Estimated by a model fitted to DFT

estimated r2SCAN+rVV10 run on β-Ta2N(0001)/fcc Cu(100) finished: ideal work of separation = 4.39 J/m²
estimated r2SCAN+rVV10 run on P4/mcc NbTe4(100) on P-4m2 CdZnTe2(100) [zincblende (110)] (remark: this method failed a lab check: work of separation) finished: ideal work of separation = 0.34 J/m²
estimated r2SCAN+rVV10 run on orthorhombic TaVO5(100)/orthorhombic InPO4(010) finished: ideal work of separation = 1.36 J/m²
estimated r2SCAN+rVV10 run on Im-3m Cr(110) on P4/nmm LaSF(001) (remark: this method failed a lab check: work of separation) finished: ideal work of separation = 1.74 J/m²
estimated r2SCAN+rVV10 run on Pm-3m MgAu(111) on F-43m GaAs(110) (remark: this method failed a lab check: work of separation) finished: ideal work of separation = 1.12 J/m²
estimated r2SCAN+rVV10 run on cubic Nb3Ge(100)/orthorhombic CsCuO(100) (remark: this method failed a lab check: work of separation) finished: ideal work of separation = 1.46 J/m²
estimated r2SCAN+rVV10 run on Pnma Pt3Ge2(100) on P21/c LaVO4(001) (remark: this method failed a lab check: work of separation) finished: ideal work of separation = 0.93 J/m²
estimated r2SCAN+rVV10 run on hexagonal TaB2(0001)/rhombohedral NaInS2(10-14) (remark: this method failed a lab check: work of separation) finished: ideal work of separation = 2.27 J/m²
estimated r2SCAN+rVV10 run on P63/mmc PdTe(0001) on I4/mmm Ba2ZrS4(001) (remark: this method failed a lab check: work of separation) finished: ideal work of separation = 0.91 J/m²
estimated r2SCAN+rVV10 run on Sr(001) on Si3N4(0001) (α-silicon nitride structure) (remark: this method failed its lab check) finished: ideal work of separation = 1.82 J/m²
estimated r2SCAN+rVV10 run on hexagonal WC(10-11)/cubic LuPd(110) finished: ideal work of separation = 3.18 J/m²
estimated r2SCAN+rVV10 run on cubic PdCu3(100)/cubic CsAu(100) (remark: this method failed a lab check: work of separation) finished: ideal work of separation = 1.46 J/m²
estimated r2SCAN+rVV10 run on trigonal Co2AlSi2(01-11)/cubic YSe(100) finished: ideal work of separation = 1.73 J/m²
estimated r2SCAN+rVV10 run on Al(001) on NaTaO3(120) (orthorhombic perovskite structure) (remark: this method failed a lab check: a work of adhesion's change between two substrates) finished: ideal work of separation = 0.67 J/m²
estimated r2SCAN+rVV10 run on I4/mmm MoSi2(001) on P63/mmc NiAs(10-10) finished: ideal work of separation = 1.94 J/m²
estimated r2SCAN+rVV10 run on α-Ti3SiC2(0001)/hexagonal La10Si8O3(10-10) finished: ideal work of separation = 2.72 J/m²